Note: every value here is a machine-learned estimate of the named method's result; none was calculated or measured. Some random noise has been added.

The interface segregation energy for a single Pd interstitial at the Si(001) face beneath a layer of Cr3Ga (remark: an idealized interface), according to ML-predicted r2SCAN, is about -2.38 eV.
ML-predicted r2SCAN predicts the best-site segregation energy (interface minus semiconductor interior) for Be at a site normally held by Ge at an interface site in the amorphous TiZrO4/Ge(001) stack (remark: an idealized interface; a learned potential made the glass) to be -2.2 eV.
Within the ML-predicted r2SCAN approximation, the best-site segregation energy (interface minus semiconductor interior) for a single Ga atom replacing Ge sitting between the alpha-FeSi2 film and the Ge(001) surface (remark: an idealized interface) takes the value about -0.68 eV.
Checked the ML-predicted r2SCAN energy of segregation (dopant at the optimal interface site minus dopant in the semiconductor) for one vanadium atom in an interstitial position at the NbSi2 (CrSi2 type)/SiGe(001) interface (remark: an idealized interface) and got about -2.0 eV.
The ML-predicted r2SCAN prediction for the interfacial segregation energy (energy at the preferred interface site, taking the semiconductor interior as zero) of P on a host lattice site at the junction of GdSi (FeB type) and Ge(001) (remark: an idealized interface) is about -3.0 eV.
Density functional theory with ML-predicted r2SCAN puts the best-site segregation energy for interstitial Cu at the junction of amorphous SrO and SiGe(001) (remark: an idealized interface; a learned potential made the glass) at -0.7 eV.
